Estimated by a model fitted to DFT

## Hf0.5Zr0.5O2 in hafnia's polar orthorhombic form, with Hf and Zr in alternate (001) planes, Si on the Hf site beside a F_O substitution
ML-HSE06 results
neutral-state association energy: 0.8 eV

## bixbyite Sc2O3, C interstitial with the F-on-O substitution as its nearest neighbour
ML-estimated HSE06 results
binding energy of the pair in charge state +3: -0.24 eV

## 2H-MoS2, complex of Ag substituting for Mo and a C atom occupying a S site
ML-predicted HSE06 results
binding energy with the Fermi level at the conduction band's bottom: -0.12 eV

## InGaZnO4 (P2/m), single La atom replacing Ga as a nearest neighbour of an extra O atom between lattice sites, an ordered alloy
estimated HSE06 results
pair binding energy at total charge +1: 0.38 eV

## β-Si3N4, first-neighbour pair formed by substitutional O on the N site and S at a site normally held by N
ML-predicted HSE06 results
binding energy of the pair in charge state +2: -0.46 eV

## α-quartz SiO2 (P3221), Se on O's site next to interstitial Li
ML-estimated HSE06 results
reaction energy gain for Se_O(0) + Li_i(+1) → Se_O–Li_i(+1): -0.01 eV

## bulk 2H-WS2, complex of a C_i interstitial and interstitial H
ML-estimated HSE06 results
binding energy, neutral complex from neutral partners: 2.47 eV

## bixbyite Y2O3, one Cl atom in place of a host O atom in the first coordination shell of substitutional K on the Y site
estimated HSE06 results
energy released by the reaction Cl_O(+2) + K_Y(+1) → Cl_O–K_Y(+3): 1.32 eV

## 3C-SiC, carbon vacancy next to interstitial copper
ML-estimated HSE06 results
binding energy (attraction positive) for v_C(0) + Cu_i(+1) → v_C–Cu_i(+1): 2.22 eV

## sphalerite-type CdTe, Sn at a Cd site paired with W on the Cd site
ML-predicted HSE06 results
binding energy (positive if they attract) (Sn_Cd(0) + W_Cd(0) → Sn_Cd–W_Cd(0)): 0.25 eV

## rhombohedral perovskite LaAlO3, one C atom in place of a host Al atom and one Ag atom in place of a host Al atom on neighbouring sites
ML-predicted HSE06 results
association energy for Ag_Al(+1) + C_Al(+3) → Ag_Al–C_Al(+4): 0.32 eV

## diamond-cubic Ge (Fd-3m), Bi on Ge's site next to interstitial O
ML-HSE06 results
binding energy associated with Bi_Ge(+1) + O_i(0) → Bi_Ge–O_i(+1): 0.01 eV

## θ-Al2O3, Ni_Al substitution beside silver at an aluminum site
ML-HSE06 results
binding energy of the complex formed via Ag_Al(-1) + Ni_Al(-1) → Ag_Al–Ni_Al(-2): -0.01 eV

## wurtzite ZnO (P63mc), Al on Zn's site next to La on Zn's site
surrogate HSE06 results
binding energy (positive if they attract) (Al_Zn(+1) + La_Zn(+1) → Al_Zn–La_Zn(+2)): -0.38 eV

## zinc-blende GaAs (F-43m), extra, interstitial C atom beside Ga in place of one As atom
ML-predicted HSE06 results
reaction energy gain for Ga_As(-1) + C_i(0) → Ga_As–C_i(-1): 1.33 eV

## monoclinic HfO2, complex of an extra N atom between lattice sites and Re at a site normally held by Hf at nearest-neighbour separation
surrogate HSE06 results
defect-pair binding energy for Re_Hf(+3) + N_i(+2) → Re_Hf–N_i(+5): -1.32 eV